These calculated values have been blurred a little, so none is exact.

Note on the Si/amorphous Ti0.50Si0.50 interface (sample 11) with Al in place of Si at site 1 of layer 2 (neighboring atoms: 1 Ti and 4 Si): change in electron Schottky barrier height with approximate r2SCAN (VASP, relaxed) is 0.08 eV.
For reference, the approximate HSE06 + spin-orbit coupling valence-band offset (Ge minus Al0.375Ga0.625As) for the interface of Ge with Al0.375Ga0.625As, pseudomorphic on Al0.375Ga0.625As(110) is about 0.78 eV.
The entry for a film of TiC (100) on BaZrN2 (001) (remark: this method failed a lab check: a barrier's change between two metals on one substrate) records the approximate r2SCAN+rVV10 with HSE06 band edges n-type barrier height as about 0.21 eV.
The approximate r²SCAN value of the segregation energy E_seg from the In0.5Ga0.5As interior for Te substituting for As at the In0.5Al0.5As/In0.5Ga0.5As(001) heterointerface (1.44×10¹⁴ per cm²) is about 0.0 eV.
As for a-GeO2 on a 3C-SiC substrate (remark: a learned potential made the glass; this method failed its lab check), the conduction band offset (barrier for electrons) with approximate r2SCAN with hybrid band edges comes out at 0.76 eV.
Question: For In_Zn-V_O in ZnO, what is the pairing energy for neutral defects (positive if bound) in approximate HSE06? Answer: about 0.3 eV.
The valence-band offset (PbTiO3 minus LaAlO3) that approximate r2SCAN+rVV10 with HSE06 band edges assigns to P4mm PbTiO3(100) on Pm-3m LaAlO3(110) is about 1.05 eV.
For a system consisting of substitutional Al on Ge or Si sites at the Ge/Si0.25Ge0.75(001) interface (0.79×10¹⁴ per cm²) (remark: the alloy is an ordered stand-in), the approximate r²SCAN segregation energy E_seg from the Si0.25Ge0.75 interior is about -0.13 eV.
Approximate r2SCAN with hybrid band edges | a-Zr0.7Sc0.3O1.85 on a 4H-SiC substrate (remark: a learned potential made the glass) | valence band offset (barrier for holes) | about 1.8 eV
Question: For C_Al-La_Al in corundum (Al2O3), what is the pairing energy for C_Al[+1] + La_Al[+1] → (C_Al-La_Al)[+2] (positive if bound) in approximate r²SCAN? Answer: about 0.98 eV.
The approximate r2SCAN+rVV10 with HSE06 band edges p-type barrier height for a film of PrMg2 (100) on AlGaAs2 (001) [zincblende (100)] (remark: this method failed a lab check: a barrier's change between two metals on one substrate; 4f levels left out) is about 1.3 eV.
According to approximate HSE06, the (+2/0) defect level above the top of the valence band for O on P's site next to a vacancy of P in zinc-blende GaP (F-43m) (remark: the host may rearrange around O_P–v_P(+2); the host may rearrange around O_P–v_P(0); O_P–v_P can rearrange into a lower defect) equals about 0.5 eV.
In approximate r²SCAN, the pairing energy for Ca_Al[0] + Si_Al[+1] → (Ca_Al-Si_Al)[+1] (positive if bound) associated with Ca_Al-Si_Al in AlN is about 0.3 eV.
We consider the interface of MgS0.875Se0.125 with In0.75Al0.25P, pseudomorphic on Ge(110) (remark: this method failed a lab check: barrier for electrons), for which the approximate HSE06 + spin-orbit coupling conduction-band offset (In0.75Al0.25P minus MgS0.875Se0.125) is about -0.44 eV.
Question: For the Mo Σ5(310) GB with O inserted into cavity 3, what is the segregation energy per defect in approximate LDA (VASP, on a learned potential's structure, mesh ang: 32)? Answer: about -2.40 eV.
What does approximate HSE06 give for the (0/-2) defect level below the bottom of the conduction band of C_N-O_N in BN (F-43m) (remark: at or just beyond a band edge in HSE06)? -0.29 eV.
The table lists the approximate HSE06 pairing energy for neutral defects (positive if bound) for La_Hf-N_O in monoclinic HfO2 (P21/c) (remark: La_Hf–N_O(0) has rearranged away from the named sites; the host may rearrange around La_Hf–N_O(0)) as about 1.37 eV.
